ML estimates (not simulated directly).

Formula; Symmetry; Theory; DOS at the Fermi level [per eV per atom]
La₂Cu₄Ga₃Al; No. 115; ML-r2SCAN; 0.58